Surrogate-model predictions

formula, theory, remark, ideal work of separation [J/m2]
cubic Nb3Ge (111)/cubic Nb3Sn (111), estimated r2SCAN+rVV10, -, 4.6
R-3m B6As(01-12) on Fm-3m HfO2(111), estimated r2SCAN+rVV10, -, 1.9
cubic HfN (100)/hexagonal Er (10-11), estimated r2SCAN+rVV10, -, 2.4
cubic AgI (110)/tetragonal SnO2 (100), estimated r2SCAN+rVV10, -, 0.5
I4/mmm In(110) on R-3m RbHoO2(10-11), estimated r2SCAN+rVV10, this method failed a lab check: work of separation, 0.5
tetragonal Nb4N5 (100)/cubic TmAu (100), estimated r2SCAN+rVV10, -, 3.3
tetragonal Co2B (101)/tetragonal SnO2 (100), estimated r2SCAN+rVV10, this method failed a lab check: work of separation, 2.1
P-6m2 ZrTe(10-10) on Pbam Y4C5(110), estimated r2SCAN+rVV10, -, 1
hexagonal Ti (10-10)/orthorhombic Bi2MoO6 (120), estimated r2SCAN+rVV10, this method failed a lab check: work of separation, 4.1
orthorhombic Zr2Se (010)/trigonal PtTe2 (0001), estimated r2SCAN+rVV10, -, 1.8
cubic TmAu (100)/hexagonal NiSb (10-10), estimated r2SCAN+rVV10, -, 2.4
trigonal TiTe2 (0001)/orthorhombic CoGe2 (111), estimated r2SCAN+rVV10, -, 0.6